Machine-learning estimates, not calculations

Compound  Space group  System  Functional  Remark  Result
monoclinic HfO2  P2_1/c  (Be_{Hf}–W_{Hf}) defect complex  surrogate HSE06 hybrid DFT  -  association energy for Fermi level at the host's own trapped hole's level (isolated defects minus complex) -0.2 eV
β-Ga2O3  -  migration of the zinc interstitial, net charge 0  estimated HSE06 hybrid DFT  -  migration barrier 0.47 eV
hafnon (HfSiO4)  -  (Ge_{Hf}–Ge_{Hf}) defect complex  ML-HSE06 hybrid DFT  shallow levels aren't counted  (+/0) charge transition level above the VBM 0.42 eV
zinc-blende GaAs  F-43m  B on Ga's site next to interstitial Mn  ML-estimated HSE06 hybrid DFT  -  association energy for (B_{Ga}-Mn_{i})^2+ formed from B_{Ga}^0 + Mn_{i}^2+ (isolated defects minus complex) 0.16 eV
ZrHfO4  Pc  (P_{O}–Vac_{Zr}) defect complex, ordered alloy  surrogate HSE06 hybrid DFT  -  association energy for neutral pair from neutral constituents (isolated defects minus complex) 7.57 eV
h-BN  P63/mmc  Cu on B's site next to a vacancy of B  ML-estimated HSE06 hybrid DFT  shallow levels aren't counted  (0/-) charge transition level above the VBM 1.85 eV
bixbyite Sc2O3  -  migration of the nickel interstitial, singly positive  surrogate HSE06 hybrid DFT  -  migration barrier 1.01 eV
2H-MoS2  P63/mmc  Ga on Mo's site next to Ta on Mo's site  ML-estimated HSE06 hybrid DFT  shallow levels aren't counted  (-/2-) charge transition level above the VBM 0.67 eV
Si  -  (As_{Si}–I_{Si}) defect complex  estimated HSE06 hybrid DFT  shallow levels aren't counted  (+/0) charge transition level below the CBM 0.32 eV
InP  -  nitrogen interstitial next to a vanadium interstitial  ML-HSE06 hybrid DFT  -  association energy for E_F at midgap (isolated defects minus complex) 1.56 eV
rhombohedral AlLaO3  -  (F_{O}–Ta_{Al}) defect complex  ML-estimated HSE06 hybrid DFT  shallow levels aren't counted  (2+/+) charge transition level above the VBM 4.54 eV
bixbyite In2O3  -  (Na_{In}–Vac_{In}) defect complex  ML-HSE06 hybrid DFT  -  association energy for neutral pair from neutral constituents (isolated defects minus complex) 1.99 eV
ZnSe  -  (Mn_{Zn}–Sn_{Zn}) defect complex  ML-predicted HSE06 hybrid DFT  shallow levels aren't counted  (+/0) charge transition level above the VBM 1.89 eV
rutile TiO2  -  migration of the tungsten interstitial, net charge +4  surrogate r2SCAN meta-GGA  -  migration barrier 1.63 eV
rutile SnO2  -  (Al_{Sn}–C_{O}) defect complex  ML-HSE06 hybrid DFT  shallow levels aren't counted  (3+/+) charge transition level above the VBM 2.03 eV
zinc-blende ZnS  F-43m  Ge on Zn's site next to N on S's site  surrogate HSE06 hybrid DFT  shallow levels aren't counted  (+/-) charge transition level above the VBM 2.3 eV
AlAs  -  (C_{Al}–In_{Al}) defect complex  surrogate HSE06 hybrid DFT  shallow levels aren't counted  (0/-) charge transition level below the CBM 0.47 eV
4H-SiC  -  (B_{Si}–F_{C}) defect complex  ML-predicted HSE06 hybrid DFT  -  association energy for (B_{Si}-F_{C})^0 formed from B_{Si}^- + F_{C}^+ (isolated defects minus complex) 1.64 eV
alpha-quartz SiO2  P3_221  phosphorus on the oxygen site next to a vanadium interstitial  ML-estimated HSE06 hybrid DFT  -  association energy for (P_{O}-vanadium_{i})^0 formed from P_{O}^- + vanadium_{i}^+ (isolated defects minus complex) 2.26 eV
alpha-CaF2  -  (Al_{Ca}–C_{i}) defect complex  estimated HSE06 hybrid DFT  -  association energy for (Al_{Ca}-C_{i})^+ formed from Al_{Ca}^+ + C_{i}^0 (isolated defects minus complex) 1.2 eV
GaN  -  (I_{N}–Zn_{Ga}) defect complex  ML-HSE06 hybrid DFT  -  association energy for E_F at midgap (isolated defects minus complex) 1.6 eV
2H-WS2  P6_3/mmc  (In_{W}–Te_{S}) defect complex  surrogate HSE06 hybrid DFT  shallow levels aren't counted  (-/2-) charge transition level above the VBM 0.53 eV
α-quartz GeO2  P3_121  (B_{Ge}–W_{Ge}) defect complex  ML-HSE06 hybrid DFT  -  association energy for neutral pair from neutral constituents (isolated defects minus complex) 3.03 eV
Si2N2O  Cmc21  Cu on Si's site next to Mo on Si's site  ML-estimated HSE06 hybrid DFT  -  association energy for E_F at the CBM (isolated defects minus complex) -1.69 eV
zinc-blende SiGe  -  (O_{Ge}–Co_{i}) defect complex, ordered alloy  ML-HSE06 hybrid DFT  shallow levels aren't counted  (+/0) charge transition level above the VBM 0.61 eV
MgO  -  (Vac_{Mg}–Ni_{i}) defect complex  ML-HSE06 hybrid DFT  -  association energy for (Vac_{Mg}-Ni_{i})^2- formed from Vac_{Mg}^2- + Ni_{i}^0 (isolated defects minus complex) 1.01 eV
rhombohedral YOF  -  migration of the tantalum interstitial, net charge +5  ML-HSE06 hybrid DFT  -  migration barrier 2.39 eV
hexagonal La2O3  P-3m1  (C_{La}–Re_{La}) defect complex  ML-HSE06 hybrid DFT  -  association energy for (C_{La}-Re_{La})^4+ formed from C_{La}^+ + Re_{La}^3+ (isolated defects minus complex) 0.86 eV
wurtzite AlN  P63mc  In on Al's site next to interstitial N  ML-predicted HSE06 hybrid DFT  shallow levels aren't counted  (2+/+) charge transition level above the VBM 0.65 eV
wurtzite BeO  -  (Ge_{Be}–N_{i}) defect complex  ML-estimated HSE06 hybrid DFT  -  association energy for (Ge_{Be}-N_{i})^4+ formed from Ge_{Be}^2+ + N_{i}^2+ (isolated defects minus complex) -3.1 eV
GaP  -  vacancy-assisted diffusion of substitutional nitrogen on phosphorus sites, singly negative  ML-estimated HSE06 hybrid DFT  -  migration barrier 2.68 eV
diamond-cubic Ge  Fd-3m  Au on Ge's site next to a vacancy of Ge  estimated HSE06 hybrid DFT  -  association energy for neutral pair from neutral constituents (isolated defects minus complex) 0.66 eV